Machine-learning estimates, not calculations

We ran ML-r2SCAN+rVV10 on a film of LaRh2(100) on LaMg(110) and found that its work of separation (WoS) is 2.84 J/m2.
We ran ML-r2SCAN+rVV10 on a film of ScAl3(100) on Zr3Al3C5(0001) and found that its work of separation (WoS) is 2.25 J/m2.
We ran ML-r2SCAN+rVV10 on a film of BaMoO3(111) on RuO2(100) and found that its work of separation (WoS) is 3.63 J/m2.
When a film of Ta2Se(001) on Hf2Ge(211) is calculated with ML-r2SCAN+rVV10, the work of separation (WoS) is 1.08 J/m2.